Calculated results with some random noise added

monoclinic HfO₂ [P2₁/c], Y–Sr defect pair (YHf–SrHf); approximate hybrid DFT (HSE06) (remark: the host may rearrange around Sr_Hf–Y_Hf(-1)); (-3/-1) level relative to the valence band maximum 1.66 eV